Estimates, from a fitted model

Columns: ML-estimated electrical resistivity [μΩ·cm]; ML-estimated formation enthalpy [eV/atom]
RuHf2 34.2 -0.54
Nb2Y5La2Ge2Sb8 106 -0.98
Mn5SiSe2 (I4/mcm) 363 -0.41
WTbS 88 -1.05
Co3Y2Si4 (P4_12_12) 68 -0.77
Pt3TmSi 86 -1.09
GaAl2Mo3 75 -0.28
Al4NdGe2P 60 -0.52
Co2PrB2 38.6 -0.48
NiN 42.0 0.13
TlTa3Ge 137 -0.12
MnSb0.9Bi0.1 (P6_3/mmc) 142 -0.22
YbPt0.2Pd1.8Sn 59 -0.88
Tl(PtAs)2 (I4/mmm) 59 -0.34
La4Mo0.05Re5.95O19 285 -2.48
Mn6B16Ir8Rh3 122 -0.38
SrLi2Mn2Ga2 136 -0.24
ZrGe (Pnma) 81 -0.92
Pt0.25Ge0.75 79 -0.24
GdRh3Br 100 -0.76
CaSi12Os4 (Im-3) 179 -0.38
Ge12Fe4Y3 137 -0.41
YbBi (Fm-3m) 67 -0.93
BaFe1.7Ni0.3As2 303 -0.66
PdInY 66 -0.86
CrEr6Te2 184 -0.71
Pd4Cd2Sr 15.3 -0.49
V2.7Nb0.3Sb2 235 -0.28
Zr0.4Ca0.6H0.964 38.3 -0.48
PrGaBRh2C 71 -0.62
GaNi2La2C 126 -0.49
Hf0.3Zr0.7C0.994 40.1 -1.08